A fitted model's guesses for possibly hypothetical materials (not simulated directly)

* La-Sc-Zr compound LaSc₆Zr₂ (P6̄m2, No. 187): ML-r²SCAN predicted band gap 0.00 eV
* amorphous Fe₆₂Zn₂₁B₁₇ (at.%): ML-r²SCAN (remark: a learned potential made the glass; the modulus is about 15% above a fully relaxed glass's) Young's modulus 139 GPa